A fitted model's guesses for materials that may not exist (not simulated directly):

At the ML-r²SCAN+rVV10 with HSE06 band edges level, Cu2SiSe3(010)/ZnSe(111)A shows a valence band offset ΔEv (positive if lower in ZnSe) of 0.76 eV.

According to ML-r²SCAN+rVV10 with HSE06 band edges, PtAs2(100)/GaS(0001) has a valence band offset ΔEv (positive if lower in GaS) of 0.71 eV.

At the ML-r²SCAN+rVV10 with HSE06 band edges level, R-3m Sr3P2O8(0001) on P42/nmc HfO2(100), fit 2 shows a valence band offset ΔEv (positive if lower in HfO2) of -0.53 eV.

According to ML-r²SCAN+rVV10 with HSE06 band edges, RuSb2(101)/BaSnO3(100), fit 2 has a valence band offset ΔEv (positive if lower in BaSnO3) of 2.64 eV.

According to ML-r²SCAN+rVV10 with HSE06 band edges, SrF2(111)/Nb2O5(100) has a valence band offset ΔEv (positive if lower in Nb2O5) of -1.94 eV.

According to ML-r²SCAN+rVV10 with HSE06 band edges, LaOBr(001)/cubic CdSe(110) has a valence band offset ΔEv (positive if lower in CdSe) of -1.66 eV.

At the ML-r²SCAN+rVV10 with HSE06 band edges level, AgCl(110)/LaAsTe(001) shows a valence band offset ΔEv (positive if lower in LaAsTe) of -1.74 eV.

According to ML-r²SCAN+rVV10 with HSE06 band edges, R-3 ZnTiO3(0001) on P63/mmc Li3As(0001) has a valence band offset ΔEv (positive if lower in Li3As) of -3.33 eV.

According to ML-r²SCAN+rVV10 with HSE06 band edges, cubic SrZrO3(110)/Ge(110) has a valence band offset ΔEv (positive if lower in Ge) of -3.95 eV.

At the ML-r²SCAN+rVV10 with HSE06 band edges level, ScF3(110)/RuIn2(101) (Fddd) shows a valence band offset ΔEv (positive if lower in RuIn2) of -6.45 eV.

According to ML-r²SCAN+rVV10 with HSE06 band edges, InAs(110)/tetragonal ZrO2(100), fit 3 has a valence band offset ΔEv (positive if lower in ZrO2) of 3.28 eV.

According to ML-r²SCAN+rVV10 with HSE06 band edges, GaGeTe(0001)/Ba2ZrO4(001) has a valence band offset ΔEv (positive if lower in Ba2ZrO4) of 0.67 eV.